Predictions of a model fitted to DFT for materials that may not exist (not calculations):

Q: What does ML-r2SCAN+U give for LuFe7P8O32 in P1, no. 1?
A: The formation energy is -2.28 eV per atom.